Estimates, from a fitted model

# ML-estimated band gap [eV]; ML-estimated shear modulus μ [gigapascals]
In0.15Ga0.85Sb, 0.57, 30.7
CuSnO3, 2.7, 51
NaAlGe3Ni2Se10, 1.3, 17.0
Ga0.7Cu0.5Se3.3, 1.4, 16.7
CdCu2Sn0.7Ge0.3S4, 1.5, 25.5
Na3W0.97Te0.03ClO4, 4.9, 18.8
KTi2Bi0.9Ir0.1O6, 3.0, 57
Bi2.7As0.3SbO7, 3.0, 37.5